Neural-network predictions.

At the ML-r2SCAN meta-GGA level, ScLaO3 (space group Pnma) (remark: without LO-TO splitting) shows a highest optical phonon frequency at Γ of 672 1/cm.
According to ML-HSE06 + SOC, Zn0.5Cd0.5Se/In0.3125Al0.6875As0.875Sb0.125 on GaAs(110) (remark: this method failed a lab check) has a conduction band offset Ec(second layer) − Ec(first layer) of 0.44 eV.
According to an ML model of the study of adsorption in HSE06+D4 (starting from r²SCAN's structures), the (2 0 -1) surface plane of NbPt8Zn2 (space group C2/m, #12) has a H* adsorption energy ΔE_ads (hybrid DFT, HSE06+D4) of -0.68 eV.
At the ML-RPBE level, the (010) surface of La2Be2ZnRu2Pt (space group Pmma) shows an energy of adsorption of CO (GGA-RPBE) of -1.56 eV.
At the ML model of a calculation of effective masses (r²SCAN on HSE06's structure, without spin-orbit coupling) level, Al2InP3Se12 (space group Pmn2_1, #31) shows a ⟨mh*⟩ of 2.46 m₀.
According to ML-r²SCAN+rVV10, RbErS2 (space group R-3m) has a hole effective mass of 0.86 m₀.
At the ML-r2SCAN meta-GGA level, MgPt2Sn2 (space group P-3m1, #164) shows an estimated E_gap of 0.00 eV.
According to ML-r2SCAN meta-GGA, the (1 1 2) surface plane of SrP2 (space group I4_1/amd, #141) has an electron work function of 3.51 eV.